Rough figures, taken from calculations and perturbed at random.

Our approximate DFT-r2SCAN estimate of the charge-state transition level (−/0) referenced to the VBM for C_Al in sapphire (Al2O3) is 4.27 eV.
This section concerns Mg on In's site in bixbyite In2O3 (Ia-3) (remark: the host may rearrange around Mg_In(+1)), whose charge-state transition level (0/+) referenced to the VBM in approximate DFT-HSE06 is about 0.83 eV.
The short answer is that the approximate DFT-HSE06 charge-state transition level (+/2+) referenced to the VBM for the (H_i + O_i) complex in orthorhombic HfO2 (Pca21) is 0.7 eV.
For the (F_O + N_O) complex in corundum (Al2O3), the approximate PBE0 charge-state transition level (2+/3+) referenced to the VBM is 0.51 eV.
The approximate DFT-HSE06 charge-state transition level (−/0) referenced to the VBM for Hf_Al in alpha-Al2O3 is about 7.5 eV.
Method: approximate PBE0; property: charge-state transition level (0/+) referenced to the VBM; structure: the (In_Hf + Zr_Hf) complex in monoclinic HfO2; value: 0.98 eV.
For the charge-state transition level (0/+) referenced to the VBM of Mg on Ti's site next to Y on Ti's site in anatase TiO2 (I41/amd) (remark: the host may rearrange around Mg_Ti–Y_Ti(+1); a lower state of Mg_Ti–Y_Ti(+1) may be missing; the host may rearrange around Mg_Ti–Y_Ti(0)), approximate DFT-r2SCAN yields about 0.26 eV.
For the (Al_Mg + V_Mg) complex in cubic MgO (Fm-3m), approximate DFT-r2SCAN gives the charge-state transition level (−/0) referenced to the VBM as 0.3 eV.
Approximate DFT-r2SCAN puts the charge-state transition level (+/3+) referenced to the VBM for F on C's site next to Ge on Si's site in 4H-SiC (P63mc) at 0.39 eV.
In the case of the (N_O + N_O) complex in monoclinic Ga2O3, the charge-state transition level (0/2+) referenced to the VBM from approximate DFT-r2SCAN is 1.01 eV.
For reference, the approximate DFT-HSE06 charge-state transition level (0/+) referenced to the VBM for the (In_Ga + Zn_Ga) complex in β-Ga2O3 (C2/m) is about 0.73 eV.
Estimated charge-state transition level (0/+) referenced to the VBM for the (Mg_Si + O_i) complex in beta-Si3N4 (remark: Mg_Si–O_i(+1) can rearrange into a lower defect; Mg_Si–O_i(0) can rearrange into a lower defect; Mg_Si–O_i can rearrange into a lower defect) (approximate PBE0): about 0.82 eV.
If you need the charge-state transition level (−/+) referenced to the VBM for the (C_Si + F_i) complex in zinc-blende SiGe (F-43m, alloy with ordered site occupancy) (remark: C_Si–F_i(+1) can rearrange into a lower defect; C_Si–F_i(-1) can rearrange into a lower defect), approximate DFT-r2SCAN gives 0.44 eV.
